Machine-learning estimates (not calculations)

Calculations on RbGd3V3Bi3Au [I-4, No. 82] with ML-r2SCAN+rVV10 yield a specific isochoric heat capacity cv at T = 298 K of 0.171 J/(g K). Calculations on LuTa3O9 [C2/m, No. 12] with ML-r2SCAN yield a specific isochoric heat capacity cv at T = 298 K of 0.286 J/(g K).